# Approximate values from a learned model for known or invented materials

According to ML-r2SCAN+rVV10, Ba2InBiP (P21/m) has a reflectance (λ = 650 nm) of 31.9 %. At the ML-r2SCAN+U level, V2Ba2O5 (#164) shows a maximum phonon gap width Δω_max of 42 cm-1.